crystal	space group	system	functional	remark	result
RbCrSnTe3	P21/m	I on Te's site	an ML model of the study of a defect (r²SCAN, against HSE06's band edges)	further charges may be stable	defect formation energy at mid-gap under the most favorable growth conditions 0.97 eV
Sb3InSn2Se8	C2/m	Cl on Se's site, in the growth that favours it most	ML-r²SCAN+rVV10 with HSE06 band edges	further charges may be stable	formation energy ΔEf with the Fermi level at the center of the bandgap 0.15 eV
ZnAg4HgRu2O8	P-1, triclinic	O_i, in the growth that favours it most	ML-r²SCAN with HSE06 band edges	further charges may be stable	formation energy ΔEf with the Fermi level at the center of the bandgap 1.62 eV
Mg2CdZn2Te5	I-4m2, tetragonal	H_i, in the growth that favours it most	ML-r²SCAN+rVV10 with HSE06 band edges	further charges may be stable	formation energy ΔEf with the Fermi level at the center of the bandgap 1.88 eV
ordered Ga0.75Al0.25P	I-42m, tetragonal	Fe_Ga	an ML model of the study of a defect (r²SCAN, against HSE06's band edges)	further charges may be stable	defect formation energy at mid-gap under the most favorable growth conditions 1.37 eV
GaAlO3	R3c	O vacancy, in the growth that favours it most	ML-r²SCAN with HSE06 band edges	further charges may be stable	formation energy ΔEf with the Fermi level at the center of the bandgap 1.58 eV
ZrSe2	P-3m1	interstitial N	an ML model of the study of a defect (r²SCAN+rVV10, against HSE06's band edges)	further charges may be stable	defect formation energy at mid-gap under the most favorable growth conditions 2.02 eV
Ca2BiO2(AsO4)	Cmc21	interstitial H, in the growth that favours it most	ML-r²SCAN with HSE06 band edges	further charges may be stable	formation energy ΔEf with the Fermi level at the center of the bandgap 0.86 eV
ordered Cd0.25Zn0.75Se	P63mc, hexagonal	V_Se, in the growth that favours it most	ML-r²SCAN+rVV10 with HSE06 band edges	further charges may be stable	formation energy ΔEf with the Fermi level at the center of the bandgap 1.56 eV
Sr3Sc4O9	P-1, triclinic	Mg_Sc, in the growth that favours it most	ML-r²SCAN with HSE06 band edges	further charges may be stable	formation energy ΔEf with the Fermi level at the center of the bandgap -0.40 eV
Zn3TeS2	Cc, monoclinic	Br_S	an ML model of the study of a defect (r²SCAN, against HSE06's band edges)	further charges may be stable	defect formation energy at mid-gap under the most favorable growth conditions 0.32 eV
CdGeAs2	I-42d, tetragonal	Pd_i, in the growth that favours it most	ML-r²SCAN with HSE06 band edges	further charges may be stable	formation energy ΔEf with the Fermi level at the center of the bandgap 1.55 eV
ordered Cd0.125Zn0.875S	F-43m, cubic	Mn_Zn, in the growth that favours it most	ML-r²SCAN with HSE06 band edges	further charges may be stable	formation energy ΔEf with the Fermi level at the center of the bandgap -0.08 eV
AgScSe2	P-3m1	C on Se's site, in the growth that favours it most	ML-r²SCAN with HSE06 band edges	further charges may be stable	formation energy ΔEf with the Fermi level at the center of the bandgap 4.11 eV
Si3Se	Cmcm, orthorhombic	Ag_i	an ML model of the study of a defect (r²SCAN+rVV10, against HSE06's band edges)	further charges may be stable	defect formation energy at mid-gap under the most favorable growth conditions 1.24 eV
In3GaO6	R-3	Mg on In's site, in the growth that favours it most	ML-r²SCAN with HSE06 band edges	further charges may be stable	formation energy ΔEf with the Fermi level at the center of the bandgap 1.58 eV
NaCa2YO4	I-42m, tetragonal	Ca_Y, in the growth that favours it most	ML-r²SCAN with HSE06 band edges	further charges may be stable	formation energy ΔEf with the Fermi level at the center of the bandgap -0.58 eV
SrTe	Fm-3m, cubic	Li_i, in the growth that favours it most	ML-r²SCAN+rVV10 with HSE06 band edges	further charges may be stable	formation energy ΔEf with the Fermi level at the center of the bandgap -0.30 eV
Cu2O	P43212, tetragonal	Cu_i, in the growth that favours it most	ML-r²SCAN with HSE06 band edges	further charges may be stable	formation energy ΔEf with the Fermi level at the center of the bandgap 1.16 eV
ZnP2S6	C2/c	Ti on S's site, in the growth that favours it most	ML-r²SCAN with HSE06 band edges	further charges may be stable	formation energy ΔEf with the Fermi level at the center of the bandgap 3.68 eV
Cu2GeS3	Cc, monoclinic	N_S, in the growth that favours it most	ML-r²SCAN with HSE06 band edges	further charges may be stable	formation energy ΔEf with the Fermi level at the center of the bandgap 1.93 eV
calcium ferrite-type SrSc2O4	-	Ho_Sr, in the growth that favours it most	ML-r²SCAN with HSE06 band edges	further charges may be stable	formation energy ΔEf with the Fermi level at the center of the bandgap -1.23 eV
Cu2CdSnSe2S2	C2, monoclinic	Si_i	an ML model of the study of a defect (r²SCAN, against HSE06's band edges)	further charges may be stable	defect formation energy at mid-gap under the most favorable growth conditions 3.26 eV
MgGeO3	C2/c, monoclinic	V_Ge, in the growth that favours it most	ML-r²SCAN with HSE06 band edges	further charges may be stable	formation energy ΔEf with the Fermi level at the center of the bandgap 5.54 eV
MgCdSn2As4	I-4, tetragonal	Al_Sn, in the growth that favours it most	ML-r²SCAN+rVV10 with HSE06 band edges	further charges may be stable	formation energy ΔEf with the Fermi level at the center of the bandgap 0.55 eV
BN	F-43m	Be on B's site, in the growth that favours it most	ML-r²SCAN with HSE06 band edges	further charges may be stable	formation energy ΔEf with the Fermi level at the center of the bandgap 0.19 eV
BaGe(PO4)2	C2/m, monoclinic	Cl_O, in the growth that favours it most	ML-r²SCAN with HSE06 band edges	further charges may be stable	formation energy ΔEf with the Fermi level at the center of the bandgap 1.81 eV
PbTi3O7	P21/m, monoclinic	Gd_Ti, in the growth that favours it most	ML-r²SCAN with HSE06 band edges	further charges may be stable	formation energy ΔEf with the Fermi level at the center of the bandgap 0.95 eV
TiSnO3	P21/m, monoclinic	Ga_Sn, in the growth that favours it most	ML-r²SCAN+rVV10 with HSE06 band edges	further charges may be stable	formation energy ΔEf with the Fermi level at the center of the bandgap 1.16 eV
HgGaSbTe	R3m, rhombohedral	H_i	an ML model of the study of a defect (r²SCAN+rVV10, against HSE06's band edges)	further charges may be stable	defect formation energy at mid-gap under the most favorable growth conditions 1.41 eV
Mg4Te3S	Pmm2	Cu on Te's site	an ML model of the study of a defect (r²SCAN+rVV10, against HSE06's band edges)	further charges may be stable	defect formation energy at mid-gap under the most favorable growth conditions 2.62 eV
Y15GaZr16O56	R-3m, rhombohedral	Ta_Y, in the growth that favours it most	ML-r²SCAN with HSE06 band edges	further charges may be stable	formation energy ΔEf with the Fermi level at the center of the bandgap -1.02 eV